crystal  symmetry  method  refr. index
BaMgIrPt2O9  P-1, triclinic  ML-r²SCAN and HSE06  2.70
lanthanum lutetium oxide  Pnma, orthorhombic  ML-r²SCANh, of the electrons alone, at long wavelengths  2.03
RbAcS2  R-3m, rhombohedral  ML-r²SCAN and r²SCAN+rVV10  2.02
Sc3Al3C2S5  Pca2_1, orthorhombic  ML-r²SCAN  2.75
AgV(SeO4)2  F-43m  ML-r²SCAN+U and HSE06  1.83
RbSrCl3  P4/mbm, tetragonal  ML-HSE  1.551
YSb2ScO6  R3, rhombohedral  ML-r²SCAN  2.11
lutetium carbodiimide  R-3c, rhombohedral  ML-r²SCAN, of the electrons alone, at long wavelengths  1.91
Y4O4Se3  Amm2  ML-r²SCAN  2.81
Be4ZnS5  R3m, rhombohedral  ML-r²SCAN  2.25
CaAg2CuV2O8  P-1, triclinic  ML-HSE  2.05
Ba2GeO4  Cc  ML-HSE  1.81